Neural-network predictions for materials that may not exist

[ML-r²SCAN with HSE06 band edges] Pt2Si on top of GaN(10-10) (remark: this method failed a lab check): Schottky barrier Φp = 2.2 eV
[ML-r²SCAN, against HSE06's band edges] BaGe3O4 (P-62c), interstitial H: distance of the deepest charge transition level from the closer band edge = 1.4 eV